| Formula | Space group | Method | Remark | Result |
|---|---|---|---|---|
| N₄₈SbW₁₆Y₁₅ | #2 | ML-r2SCANh | - | predicted electronic band gap 1.8 eV |
| crystalline Zr₃Pb gate electrode on a-Al₂O₃ | - | ML-r²SCAN | a learned potential made the glass | unrelaxed work of separation 2.9 J m-2 |